Surrogate-model predictions

We ran ML-HSE06 on the nearest-neighbour pair of an extra Mn atom between lattice sites and Si occupying one Hf site in monoclinic HfO2 [P21/c] (remark: shallow levels aren't counted) and found that its ε(+1/0) referenced to the valence band edge is 3.66 eV.